Rough figures, taken from calculations and perturbed at random

approximate HSE06 predicts that B on Si's site next to a vacancy of Si in diamond cubic Si (Fd-3m) has a pair binding energy (B_Si(-1) + v_Si(0) → B_Si–v_Si(-1)) of 0.13 eV.
approximate HSE06 predicts that a complex of Nb on the Sn site and a Zn_Sn substitution in rutile SnO2 has a binding energy (positive if they attract) (Nb_Sn(+1) + Zn_Sn(-1) → Nb_Sn–Zn_Sn(0)) of 0.5 eV.
approximate HSE06 predicts that the C_Si-V_N pair in beta-Si3N4 (remark: C_Si–v_N can rearrange into a lower defect) has a fixed-charge binding energy (q = -1) of 1.44 eV.
approximate HSE06 predicts that P in place of one Se atom paired with an extra, interstitial H atom in 2H-WSe2 (P63/mmc) has a binding energy (Fermi level at the valence band's top) of 1.45 eV.
approximate HSE06 predicts that Al on Ti's site next to F on O's site in rutile TiO2 (remark: sensitive to the host's soft mode) has a pair binding energy at total charge 0 of 0.26 eV.
approximate HSE06 gives titanium on the silicon site paired with a missing carbon atom in 4H-SiC a binding energy of the neutral pair of 2.41 eV.
approximate HSE06 predicts that one Ta atom in place of a host Hf atom paired with La occupying one Hf site at nearest-neighbour distance in Hf0.5Zr0.5O2 in hafnia's polar orthorhombic form, with Hf and Zr in alternate (001) planes (remark: some electrons of La_Hf–Ta_Hf(-4) may be the host's own; some electrons of Ta_Hf(-3) may be the host's own) has a complex binding energy, La_Hf(-1) + Ta_Hf(-3) → La_Hf–Ta_Hf(-4) of -0.47 eV.
approximate HSE06 predicts that O substituting for N with substitutional Mg on the B site as its nearest neighbour in bulk hexagonal BN has an energy released by the reaction Mg_B(0) + O_N(+1) → Mg_B–O_N(+1) of 2.59 eV.
approximate HSE06 predicts that substitutional Zr on the Al sublattice beside Zr on the Al site in wurtzite AlN (P63mc) has a binding energy associated with Zr_Al(0) + Zr_Al(0) → Zr_Al–Zr_Al(0) of 0.8 eV.
approximate HSE06 predicts that Y at a site normally held by Hf directly beside Si occupying one Hf site in hafnon, HfSiO4 has a neutral-state association energy of 0.91 eV.
approximate HSE06 gives the Hf_Ga substitutional defect next to Mg occupying one Ga site in beta-Ga2O3 a complex binding energy for total charge +1 of 0.44 eV.
approximate HSE06 gives the Ca-on-La substitution and the Mg-on-Al substitution on neighbouring sites in rhombohedral LaAlO3 a binding energy (positive if they attract) (Ca_La(0) + Mg_Al(0) → Ca_La–Mg_Al(0)) of 0.71 eV.
approximate HSE06 gives Ge occupying one In site with the Ga_In substitutional defect as its nearest neighbour in bixbyite In2O3 a stabilization energy of the pair in Ga_In(0) + Ge_In(+1) → Ga_In–Ge_In(+1) of 0 eV.
approximate HSE06 gives Sr occupying one Hf site with the V_O defect as its nearest neighbour in monoclinic HfO2 (P21/c) a fixed-charge binding energy for Sr_Hf(-2) + v_O(+1) → Sr_Hf–v_O(-1) of 0.8 eV.
approximate HSE06 gives a Zr_Si substitution beside carbon replacing a silicon atom in α-quartz SiO2 (remark: C_Si–Zr_Si(-2) has rearranged away from the named sites; the host may rearrange around C_Si–Zr_Si(-2); some electrons of C_Si(-2) may be the host's own; the host may rearrange around C_Si(-2)) a binding energy associated with C_Si(-2) + Zr_Si(0) → C_Si–Zr_Si(-2) of 3.28 eV.
approximate HSE06 gives the 1NN complex of F at an interstitial site with substitutional C on the Si site in zinc-blende SiGe (F-43m) (an ordered alloy) (remark: C_Si–F_i(-1) can rearrange into a lower defect; C_Si(0) can rearrange into a lower defect; F_i can rearrange into a lower defect) a defect-pair binding energy for C_Si(0) + F_i(-1) → C_Si–F_i(-1) of -0.34 eV.